Rough figures, taken from calculations and perturbed at random.

In approximate r2SCAN+rVV10 with HSE06 band edges, the conduction band lineup (InSe measured from MoO3) associated with 1L-InSe/1L-MoO3 (remark: unreliable, as it has next to no gap) is about 1.91 eV.
As for a Σ9(114) grain boundary in Mo with S for its roomy atom, the segregation energy normalized by the number of defects with approximate r2SCAN (VASP, on a learned potential's structure, coarse mesh) comes out at about -1.76 eV.
Applied to germanium interstitial migration in MoS2 (molybdenum disulfide) (P6_3/mmc, #194, bulk 2H, 2+ charge state) (remark: r2SCAN's barrier changed by -0.16 eV from the smaller supercell to the larger, so it may not be converged in the cell's size), approximate HSE gives the migration barrier in the (0 0 1) plane as about 1.27 eV.
For a complex of a magnesium-for-zinc substitution and a gallium-for-zinc substitution (Mg(Zn)–Ga(Zn)) in ZnO (zinc oxide), the binding energy for neutral defects (isolated defects minus complex) expected from approximate HSE is about -0.3 eV.
For a complex of a substitutional bismuth atom and a substitutional aluminum atom (Bi(Si)–Al(Si)) in Si (silicon), the energy of the lowest-lying structure found with net charge 0 and pair distance 5.45 Å, referenced to the closest pair expected from approximate r²SCAN is 0.50 eV.
Q: What is the approximate HSE segregation energy from bulk Si for Cu as an interstitial at the interface of Si on Si0.75Ge0.25(001) (1.66×10¹⁴ per cm²) (remark: the alloy is an ordered stand-in)? A: about 0.0 eV.
Using approximate HSE06 with spin–orbit coupling, we find that the valence band lineup (In0.625Ga0.375As0.625Sb0.375 measured from GaSb) for In0.625Ga0.375As0.625Sb0.375/GaSb grown on GaSb(001) is about -0.5 eV.
Note that the approximate r2SCAN+rVV10 work of separation W_sep for the W(110)/VB(111) (CrB structure) interface is about 5.52 J/m^2.
[approximate r2SCAN+rVV10 with HSE06 band edges] The valence band lineup (CuAlO2 measured from Mg2NF) for CuAlO2(01-12) (R-3m) grown on Mg2NF(001) (I4_1/amd) is -0.34 eV.
Approximate r²SCAN predicts the upper-bound migration barrier for 2D percolation within the (1 0 0) plane for H migration by the interstitial mechanism in Si2N2O (Cmc21, orthorhombic, charge +1) to be about 1.5 eV.
Approximate r2SCAN+rVV10 with HSE06 band edges puts the conduction band lineup (GeTe measured from Ta3N5) for GeTe(11-20) (R3m) grown on Ta3N5(001) (Cmcm) at 0.3 eV.
Applied to B on Si's site next to O on C's site in 4H-SiC (P63mc) (remark: B_Si–O_C(-1) may not be converged; at or just beyond a band edge in HSE06), approximate r²SCAN gives the (0/-) level relative to the valence band maximum as about 2.42 eV.
Approximate r2SCAN+rVV10 with HSE06 band edges | the TaSb2(001) (C2/m)/B(10-11) (R-3m) interface (remark: this method failed a lab check: a barrier's change between two metals on one substrate) | hole Schottky barrier | about 0.35 eV
For the migration barrier E_m in the [0 0 1] direction for In migration by the interstitial mechanism in HfSiO4 (I41/amd, zircon-type, charge +3), the approximate r²SCAN value is 0.08 eV.
The predicted (2+/+) level's depth below the conduction band minimum for Sc on Hf's site next to Si on Hf's site in monoclinic HfO2 (P21/c) (remark: the host may rearrange around Sc_Hf–Si_Hf(+1)), using approximate HSE, is 5.7 eV.
When Te in place of Sb at the interface of InAs on GaSb(001) (1.33×10¹⁴ per cm²) is treated with approximate HSE, the interfacial segregation energy relative to bulk GaSb is about -0.10 eV.
